ML-r2SCAN+rVV10 predicts that C12H32S2Si4 (space group P-1, No. 2) has a mean electron effective mass of 1.32 m_e.

ML-r2SCAN meta-GGA gives Be3O(OH)2I2 (space group C2/m, No. 12) a hole mass of 1.46 m_e.

ML-r2SCAN+rVV10 gives ML Sb2Te3/RhTe2 a unrelaxed work of separation of 0.35 J/m².

ML-r2SCAN meta-GGA predicts that BaSr2La2Zn30Si (space group Cc) has a plasma frequency of 3.23 eV.

ML-DD-r2SCANH with spin-orbit coupling predicts that ordered In0.25Ga0.75BO3 (space group P2_1/c, No. 14) has a predicted band gap of 7.11 eV.

ML-r2SCAN with HSE06's shift predicts that amorphous Sb10P8Te64S18 (remark: a learned potential made the glass; this method failed a lab check) has a predicted Tauc gap of 0.61 eV.

ML-r2SCAN+rVV10 gives the (001) surface of Bi3PSe3 (space group P21/m) an ionization energy of 5.28 eV.

ML-r2SCAN+rVV10 predicts that Np7Se2S (space group I4mm) has a formation energy of -0.94 eV/atom.

ML-r2SCAN with HSE06 band edges gives Y5Ge3 deposited on H-terminated diamond(110) (remark: this method failed a lab check) an electron barrier of 4.12 eV.

ML-r2SCAN+rVV10 predicts that bilayer SnCPH3O3 (remark: this method failed a lab check) has a work of separation of 0.205 J/m².

ML-r2SCAN meta-GGA predicts that Cs6Y3CrSe3F15 (space group Pcca) has a predicted band gap of 0.59 eV.

ML-r2SCAN+rVV10 with HSE06 band edges gives P63/mmc BaAgSb(0001) on P63/mmc MoSe2(0001), fit 2 a valence offset (film less substrate) of 1.44 eV.

ML-r2SCAN meta-GGA gives a-HfO2 covered by crystalline MoTc (remark: a learned potential made the glass) a unrelaxed work of separation of 2.55 J/m².

ML-r2SCAN meta-GGA predicts that a stack with a mixed oxide of lutetium (50%) and uranium (50%) between amorphous SiO2 and amorphous HfO2 (remark: a learned potential made the glass; this method failed a lab check; the HfO2 is largely crystalline) has a threshold shift of -0.103 V.

ML-r2SCAN meta-GGA gives Sc3NiIn5 (space group P-62m) a plasma frequency of 2.71 eV.

ML-HSE06 hybrid DFT predicts that the Ni_Sc defect in Sc6WO12 (space group R-3, No. 148) (remark: further charges may be stable) has a transition level above valence band (0/-1) of 1.25 eV.

ML-r2SCAN+rVV10 predicts that orthorhombic YSi(010) grown on hexagonal Sc5Si3(10-10) (remark: this method failed a lab check) has a work of separation of 2.11 J/m².

ML-r2SCAN with HSE06's shift predicts that amorphous Sn34Ti26Se40 (remark: a learned potential made the glass; this method failed a lab check) has a predicted Tauc gap of 1.28 eV.

ML-r2SCAN meta-GGA predicts that amorphous yttrium aluminum silicon oxynitride (Y0.47Al0.3Si0.23O1.02N0.397) (remark: a learned potential made the glass) has a formation energy of -2.82 eV/atom.

ML-r2SCAN+D3 predicts that a-Ge–Te–Se (37 at.% Ge, 54 at.% Te and 9 at.% Se) (remark: a learned potential made the glass) has a formation energy of 0.03 eV/atom.

ML-r2SCAN+rVV10 gives the ZrO2 (021) surface (space group Pbcn, No. 60) a surface energy of 1.63 J/m2.

ML-r2SCAN+rVV10 predicts that Ca5Al6S14 (space group Cmc2_1, No. 36) has a static dielectric constant of 11.0.

ML-r2SCAN meta-GGA predicts that the (010) surface of PbSn3As4 (space group Cmmm) has an adsorption energy of F by r2SCAN of -0.25 eV.

ML-r2SCAN+rVV10 gives amorphous zirconium barium oxynitride (Zr0.64Ba0.36O1.34N0.2) (remark: a learned potential made the glass) a density of 5.31 g/cm³.